# Neural-network predictions for possibly hypothetical materials (not simulated directly)

With ML-r2SCAN shifted to the HSE06 gap, we obtain for lithium cyanide (space group Pnma) a n at 589 nm of 1.53.
With ML-r2SCAN, we obtain for PtRh6Pd (space group C2/m) a lowest plasma frequency ωp of 6.43 eV.